Values estimated by a neural network for materials that may not exist (not calculations)

ML-r2SCAN+rVV10 shifted to the HSE06 gap run on Sr3In2F12 (strontium indium fluoride) (P4/mbm, no. 127) finished: refractive index at 589 nm (along c) = 1.50